Learned estimates of DFT results for possibly hypothetical materials

Calculations on K4Er3Cu3Sb9Ir6 (space group F-43m) with ML-DFT-r2SCAN (remark: without LO-TO splitting) yield a highest phonon wavenumber at q = 0 (without LO–TO splitting) of 213 cm-1.
Calculations on SrLa2IrO6 (space group P21/c) with ML-PBEsol+U (remark: without LO-TO splitting) yield a highest phonon wavenumber at q = 0 (without LO–TO splitting) of 636 cm-1.
Calculations on Cu2ScGaO4 (space group P-3m1) with ML-DFT-r2SCAN (remark: without LO-TO splitting) yield a highest phonon wavenumber at q = 0 (without LO–TO splitting) of 752 cm-1.
With ML-DFT-r2SCAN, we obtain for MnAg2GeSeS3 (space group P-1) (remark: without LO-TO splitting) a highest phonon wavenumber at q = 0 (without LO–TO splitting) of 372 cm-1.
Calculations on KBi(SO4)2 (space group R32) with ML-DFT-r2SCAN (remark: without LO-TO splitting) yield a highest phonon wavenumber at q = 0 (without LO–TO splitting) of 1234 cm-1.
Calculations on cobalt diphosphide (space group Pnnm) with ML-DFT-r2SCAN (remark: without LO-TO splitting) yield a highest phonon wavenumber at q = 0 (without LO–TO splitting) of 476 cm-1.
With ML-DFT-r2SCAN, we obtain for Li6SrO4 (space group P1) (remark: without LO-TO splitting) a highest phonon wavenumber at q = 0 (without LO–TO splitting) of 652 cm-1.
Calculations on AcCo3Cr4O12 (space group P1) with ML-r2SCAN+U (remark: without LO-TO splitting) yield a highest phonon wavenumber at q = 0 (without LO–TO splitting) of 679 cm-1.
With ML-DFT-r2SCAN, we obtain for Na5NBr2 (space group Immm) (remark: without LO-TO splitting) a highest phonon wavenumber at q = 0 (without LO–TO splitting) of 492 cm-1.
With ML-DFT-r2SCAN, we obtain for Al4GeO8 (space group C2/m) (remark: without LO-TO splitting) a highest phonon wavenumber at q = 0 (without LO–TO splitting) of 907 cm-1.
With ML-DFT-r2SCAN, we obtain for Rb2PbZnF6 (space group Fm-3m) (remark: without LO-TO splitting) a highest phonon wavenumber at q = 0 (without LO–TO splitting) of 443 cm-1.
Calculations on Ag2TiS3 (space group Cc) with ML-DFT-r2SCAN (remark: without LO-TO splitting) yield a highest phonon wavenumber at q = 0 (without LO–TO splitting) of 403 cm-1.
With ML-DFT-r2SCAN, we obtain for Hf2Ta3Al3O16 (space group P-43n) (remark: without LO-TO splitting) a highest phonon wavenumber at q = 0 (without LO–TO splitting) of 910 cm-1.
Calculations on Sb2MgMnO6 (space group C2/c) with ML-r2SCAN+U (remark: without LO-TO splitting) yield a highest phonon wavenumber at q = 0 (without LO–TO splitting) of 723 cm-1.
Calculations on Na2Cu2Si2As3P5 (space group R3) with ML-HSEsol (remark: without LO-TO splitting) yield a highest phonon wavenumber at q = 0 (without LO–TO splitting) of 492 cm-1.
With ML-DFT-r2SCAN, we obtain for C10H12O8 (space group P-1) (remark: without LO-TO splitting) a highest phonon wavenumber at q = 0 (without LO–TO splitting) of 3320 cm-1.